Estimates, from a fitted model

Columns: ML-estimated incompressibility [GPa]; ML-estimated Debye temperature [K]; ML-estimated mean atomic volume [Å³]
Al₅Ga₆N₁₁ is 210 730 10.98
Pt₄Co₂O (Fd3̄m) is 240 250 13.47
C₆S is 42 500 11.28
ReTe₃ is 42 160 27.2
YbMn₂ is 67 260 18.07
La₂CrCoO₆ is 150 400 11.84
Sn₀.₈₃V₀.₁₅₅Se₁.₆S₀.₄ (P3̄m1) is 33 190 24.9
Ge6S2 is 38 260 21.1
Rb₃MnH₅ is 14 210 21.2
Sc₄C₃ is 130 580 13.69
CaClBr (P4/nmm) is 23 210 29.5
HfS1.8Se0.2 is 41 230 22.7
AsRhS4 is 37 280 20.1
CrFeS is 130 430 12.94
Y₂Mn₀.₅ZnPd₀.₅S₆ is 72 300 21.1
Br₀.₉₇Cl₀.₀₃ is 8 120 33.4